Machine-learning estimates for real and hypothetical materials (not first-principles results):

Q: What does ML-r2SCAN+U shifted to the HSE06 gap give for K$_2$CoSnO$_4$ [#82]?
A: The birefringence (λ = 589 nm) is 0.032.

Task: estimate the ML-r2SCAN+rVV10 shifted to the HSE06 gap result for K2RbInH4 [P2/m].
Answer: birefringence (λ = 589 nm) 0.167

Q: What does ML-r2SCAN shifted to the HSE06 gap give for Lu$_2$Ti$_2$HfO$_9$ [#12]?
A: The birefringence (λ = 589 nm) is 0.095.

Task: estimate the ML-r2SCAN+U shifted to the HSE06 gap result for Na$_3$Ce$_3$Pu$_2$O$_9$ [#2].
Answer: birefringence (λ = 589 nm) 0.34

Q: What does ML-r2SCAN shifted to the HSE06 gap give for Ra$_3$Sr(C$_2$O$_4$)$_4$ [#1]?
A: The birefringence (λ = 589 nm) is 0.149.

Q: What does ML-r2SCAN+rVV10 shifted to the HSE06 gap give for C$_{21}$H$_{21}$ClO$_3$Sn [#146]?
A: The birefringence (λ = 589 nm) is 0.079.

Q: What does ML-r2SCAN shifted to the HSE06 gap give for KAgPdF$_6$ [#15]?
A: The birefringence (λ = 589 nm) is 0.33.

Q: What does ML-r2SCAN+rVV10 shifted to the HSE06 gap give for Cs3BaCa2Br9 [P-3m1]?
A: The birefringence (λ = 589 nm) is 0.0040.

Q: What does ML-r2SCAN+U shifted to the HSE06 gap give for Rb$_2$FeCl$_2$F$_2$ [#12]?
A: The birefringence (λ = 589 nm) is 0.056.

Q: What does ML-r2SCAN+rVV10 shifted to the HSE06 gap give for In$_2$Sb$_2$Se$_6$ [#7]?
A: The birefringence (λ = 589 nm) is 0.59.

Q: What does ML-r2SCAN+rVV10 shifted to the HSE06 gap give for MnAl2PdSe4 [P21]?
A: The birefringence (λ = 589 nm) is 0.38.

Task: estimate the ML-r2SCAN+rVV10 shifted to the HSE06 gap result for Bi$_2$CrS$_4$Cl [#6].
Answer: birefringence (λ = 589 nm) 0.49

Task: estimate the ML-r2SCAN shifted to the HSE06 gap result for SrAgP [P21/m].
Answer: birefringence (λ = 589 nm) 0.53

Task: estimate the ML-r2SCAN+rVV10 shifted to the HSE06 gap result for Ge$_2$V$_3$S$_6$ [#14].
Answer: birefringence (λ = 589 nm) 0.75

Task: estimate the ML-r2SCAN+rVV10 shifted to the HSE06 gap result for LiNbBr6 [Pmc21].
Answer: birefringence (λ = 589 nm) 0.159

Task: estimate the ML-r2SCAN+U+rVV10 shifted to the HSE06 gap result for MnNi$_2$Te$_3$O$_6$ [#4].
Answer: birefringence (λ = 589 nm) 0.29